This document contains no calculations or measurements, only machine-learned estimates of what each named method would give. Some random noise has been added.

As for a dopant-vacancy complex of composition SiV in Ge (Fd-3m) with one Ta atom in an interstitial position attached, the capture energy (drop in energy on adding one neutral interstitial to the neutral cluster) with ML-estimated HSE06 comes out at 3.7 eV.
Here the interfacial dopant segregation energy for the HfIr3/Si(111) heterointerface hosting an extra W atom between lattice sites (remark: an idealized interface) is given by ML-estimated r2SCAN as -2.34 eV.
For a system consisting of a single F interstitial at an interface site in the NbSi2/SiGe(110) stack (remark: an idealized interface), the ML-estimated r2SCAN interface segregation energy is about -1.0 eV.
With exchange and correlation described by ML-estimated r2SCAN, the separation energy per unit area (after relaxation, impurity kept on the side that minimizes the energy) for the Ag(001)/CaF2(111) (fluorite structure) stack with 0.64 ML of Cr between the layers (remark: not checked against measurements) is about 0.55 J/m².
For TiN(001) on Al-ended V2AlC(0001) (211 MAX structure) with 12.8 atoms of P per square nanometre where the two meet (remark: this method has passed no lab check, and failed one on pairs that react), the relaxed work of separation (impurity left on the energetically preferred surface) at the ML-estimated r2SCAN+rVV10 level of theory is about 2.0 J/m2.
The ML-estimated r2SCAN+rVV10 prediction for the relaxed interfacial work of separation of an interface holding 6.2 Ti atoms per square nanometre between Cd(0001) and CoSi(110) (FeSi structure) (remark: this method has passed no lab check, and failed one on pairs that react) is 1.97 J/m2.
For Pd(111) on polar orthorhombic hafnia-type HfO2(210) with 2.6e14 atoms/cm² of B trapped beneath the film (remark: not checked against measurements), the ML-estimated r2SCAN relaxed work of adhesion is 1.04 J/m².
The best-site segregation energy that ML-estimated r2SCAN assigns to Co at an interstitial site at the interface of Si(001) with an overlayer of Sc2Pt (remark: an idealized interface) is about -2.0 eV.
With ML-estimated HSE06, the complex binding energy (sum of the two neutral formation energies minus that of the neutral pair) for a single Cu interstitial directly beside one F atom in place of a host Si atom in silicon is 2.8 eV.
For reference, the ML-estimated r2SCAN+rVV10 separation energy per unit area (after relaxation, impurity kept on the side that minimizes the energy) for the Ag(111)-on-HfO2(111) (baddeleyite structure) interface carrying 8.2e14 atoms/cm² of Cl (remark: this method failed a lab check: a work of adhesion's change between two substrates) is 0.58 J/m².
Going by ML-estimated r2SCAN, the interfacial dopant segregation energy for a substitutional C atom at the junction of amorphous Dy2O3 and SiGe(001) (remark: an idealized interface; a learned potential made the glass) should be -0.9 eV.
